# ML estimates for possibly hypothetical materials

We ran ML-r2SCAN+rVV10 on Ba₅Bi₂O₂ [#123] and found that its elastic constant C12 is 33 GPa.
When Cu₂SiMg [#119] is calculated with ML-r2SCAN, the CIELAB lightness L* is 80.
When BaSr₇MnTi₇O₂₄ [#160] is calculated with ML-r2SCAN+U shifted to the HSE06 gap, the ordinary refractive index at 589 nm is 2.3.
We ran ML-r2SCAN on NpAgSn [#194] and found that its cohesive energy is 3.8 eV/atom.